Compound, Symmetry, Case, Functional, Result
TlGdCu₂F₈, #97, at a temperature of 300 K, ML-DFT-r2SCAN, lattice contribution to thermal conductivity in the isotopically pure limit 1.15 W m⁻¹ K⁻¹
LiCrZrS4, Imma, at 300 K, ML-DFT-r2SCAN, lattice contribution to thermal conductivity in the isotopically pure limit 6.9 W m⁻¹ K⁻¹
BaCuRuO5, C2/c, at 300 K, ML-r²SCAN+U, lattice contribution to thermal conductivity in the isotopically pure limit 3.5 W m⁻¹ K⁻¹
zinc tantalate, #146, temperature: 300, ML-DFT-r2SCAN, "directionally averaged lattice thermal conductivity κ_l at room temperature for a monoisotopic composition (Peierls–Boltzmann equation, r2SCAN) 3.5 W m⁻¹ K⁻¹"
dibarium titanate, #74, -, ML-DFT-r2SCAN, "directionally averaged lattice thermal conductivity κ_l at room temperature for a monoisotopic composition (Peierls–Boltzmann equation, r2SCAN) 1.72 W m⁻¹ K⁻¹"
dibarium silicide, #62, at a temperature of 300 K, ML-DFT-r2SCAN, lattice contribution to thermal conductivity in the isotopically pure limit 1.04 W m⁻¹ K⁻¹
ZnGa₄Sb₄Te, #160, at a temperature of 300 K, ML-DFT-r2SCAN, lattice contribution to thermal conductivity in the isotopically pure limit 16.0 W m⁻¹ K⁻¹
SrLaHgRu₂O₁₁, #2, at a temperature of 300 K, ML-r²SCAN+U, lattice contribution to thermal conductivity in the isotopically pure limit 1.16 W m⁻¹ K⁻¹
BeSnP₂, #115, temperature: 300, ML-r²SCAN+rVV10, "directionally averaged lattice thermal conductivity κ_l at room temperature for a monoisotopic composition (Peierls–Boltzmann equation, r2SCAN) 57 W m⁻¹ K⁻¹"
La₂MgRuO₆, #148, at a temperature of 300 K, ML-DFT-r2SCAN, lattice contribution to thermal conductivity in the isotopically pure limit 2.40 W m⁻¹ K⁻¹
NaIn₄PSe₇, #1, -, ML-DFT-r2SCAN, "directionally averaged lattice thermal conductivity κ_l at room temperature for a monoisotopic composition (Peierls–Boltzmann equation, r2SCAN) 0.61 W m⁻¹ K⁻¹"
YAgZrS4, Imma, at 300 K, ML-DFT-r2SCAN, lattice contribution to thermal conductivity in the isotopically pure limit 1.85 W m⁻¹ K⁻¹